Estimates for ideal, clean interfaces

{"compound": "nickel (111)/spinel-type zinc gallate (001) interface", "method": "ML-predicted r2SCAN+rVV10", "remark": "this method failed a lab check: a work of adhesion's change between two substrates", "W_sep [J m-2]": 1.7}
{"compound": "rhombohedral nickel subsulfide (10-11) on an orthorhombic AlInN2 (010) [wurtzite (10-10)] substrate", "method": "ML-predicted r2SCAN+rVV10", "remark": "this method failed a lab check: work of separation", "W_sep [J m-2]": 1.4}
{"compound": "tetragonal iron platinum (001) on a cubic iron rhodium (100) substrate", "method": "ML-predicted r2SCAN+rVV10", "W_sep [J m-2]": 5.8}
{"compound": "orthorhombic SrNbO3 (010) on an orthorhombic dicesium trisulfide (010) substrate", "method": "ML-predicted r2SCAN+rVV10", "remark": "this method failed a lab check: work of separation", "W_sep [J m-2]": 1.3}